# Output of a DFT surrogate for real and hypothetical materials (not simulated directly)

Compound  Symmetry  System  Functional  Remark  Result
CuAlCr4S8  F-43m  -  ML-HSE06  -  R (below E_g) 0.22
LaZn4 contact on 6H-SiC(0001)  -  -  ML-r2SCAN with HSE06 band edges  this method failed a lab check  φ_Bp 2.0 eV
La2Au5Fe  Pbam  -  ML-r²SCAN  -  absorption cross section per unit volume of a small sphere in water from 700 to 1350 nm 5.1 μm²/μm³
TbGaSn2  P4/mmm  -  ML-r²SCAN  -  absorption cross section per unit volume of a small sphere in water from 400 to 700 nm 11 μm²/μm³
Nb2AlC  P63/mmc  -  ML-r²SCAN  -  ε′(633 nm) 5
TiVCrMo  P4mm  -  ML-r²SCAN  -  interband part of Im ε(ω) at a photon energy of 5 eV 12
Cs7KNa5Cu2As5  C2/c  at 300 K  ML-r2SCAN+rVV10  -  median mean free path of heat carriers 9 nm
Rb2NaCuH4  Fddd  -  ML-HSE06  -  estimated SOC-corrected band gap 2.9 eV
Cs3B(SbO4)2  P-3m1  -  ML-r2SCAN + SOC  -  k-linear spin-splitting coefficient of the valence band 0.000 eV Å
Li5BaTaP4  Cc  -  ML-r2SCAN+rVV10  -  estimated minimum direct band gap 1.6 eV
Na8SiSb4  Fd-3m  -  ML-r2SCAN+rVV10 and r2SCAN  -  electron polaron effective mass 0.33 m_0
Hf2AgPdCu2Al3  Amm2  -  ML-r²SCAN  -  interband part of Im ε(ω) at a photon energy of 5 eV 9
NiSO4  C2/m  -  ML-r2SCAN+U  -  highest LO phonon frequency at Γ 1277 cm⁻¹
CsBa3Bi3Te6I4Br4  Cc  -  ML-r2SCAN+rVV10  -  valence-band separation E_v1 − E_v2 0.06 eV
Sr6FeBi2O12  C2/m  at 300 K  ML-r2SCAN+U  -  constant-volume heat capacity 2.3 MJ/(m³ K)
LaY12Mn3Nb6Au  R3  -  ML-r²SCAN  -  density of states at the Fermi energy 0.9 per eV per atom
LiTiGa2  Cmmm  -  ML-r²SCAN  -  Young's modulus E 144 GPa
CuAg2Os2Pd2  R3  -  ML-r²SCAN  -  imaginary permittivity ε″ at 633 nm 28
Ba3Ga2Ta6O21  C2/c  -  ML-r2SCAN+U  -  total magnetic moment per atom 0.00 Bohr magnetons per atom
Fe6IrZn  P4/mmm  -  ML-r²SCAN  -  spin polarisation at the Fermi level -43 %
CoNiRh4  I-4m2  -  ML-r²SCAN  -  magnetization 0.72 T
BaBr2·H2O  Pnma  -  ML-r²SCAN  -  cohesion energy 3.8 eV atom⁻¹
Mo2Co3Ir3  Pm  -  ML-r²SCAN  -  K 279 GPa
Cs2WBr4Cl2  C2/m  -  ML-r2SCAN+U+rVV10 shifted to the HSE06 gap  -  Δn (long-wavelength limit) 0.08